However they are worded, all statements below give machine-learned estimates of the named method's results, not calculations or measurements. Some random noise has been added.

When Mg on the Ge sublattice at an interface site in the YSi/Ge(110) stack (remark: an idealized interface) is treated with ML-r2SCAN, the bulk-to-interface transfer energy (dopant energy at the best interface site minus that in the semiconductor) is -1.26 eV.
In the ML-HSE06 description of a pair of adjacent defects in monolayer WS2 comprising a single W vacancy and Sc at a site normally held by W, the pairing energy (isolated neutral defects minus neutral pair, positive if bound) is 0.5 eV.
Estimated separation energy per unit area (after relaxation, impurity kept on the side that minimizes the energy) for Bi(0001) in contact with molybdenum disilicide-type MoSi2(101) across an interface containing Cl at a coverage of 1.75 ML (remark: not checked against measurements) (ML-r2SCAN): 0.0 J/m².
The ML-r2SCAN energy of segregation (dopant at the optimal interface site minus dopant in the semiconductor) for a single Zn interstitial at the Si(001) face beneath a layer of Zr2Cu (remark: an idealized interface) is -2.6 eV.
What does ML-r2SCAN give for the work of separation (relaxed separated slabs minus the joined interface, per unit area, with the impurity on its preferred side) of Tl(0001)/TiC(001) (rock salt structure) with 6.0 N atoms per square nanometre between film and substrate (remark: not checked against measurements)? 0.8 J/m².
In the case of one Mo atom in an interstitial position at the plane of contact between Ni2Si and SiGe(110) (remark: an idealized interface), the dopant segregation energy (best interface site relative to the semiconductor interior, negative if the interface is preferred) from ML-r2SCAN is -1.4 eV.
Within the ML-HSE06 approximation, the binding energy (neutral pair relative to its separate neutral parts, positive if bound) for the nearest-neighbour configuration of the Cl_i defect and an interstitial Cl atom in Ge (Fd-3m) takes the value 0.2 eV.
Based on ML-HSE06, the total neutral-cluster binding energy for the vacancy-dopant cluster Bi3PV in silicon is estimated at about 7.2 eV.
We report the ML-HSE06 total binding energy (neutral cluster relative to all its separate neutral parts, positive if bound) for the BeB3V complex in silicon as 3.5 eV.
With exchange and correlation described by ML-HSE06, the pair binding strength (energy by which the neutral pair lies below its separate neutral constituents) for substitutional Ta on the Ge site and O on a host lattice site side by side in Ge (Fd-3m) is 2.89 eV.
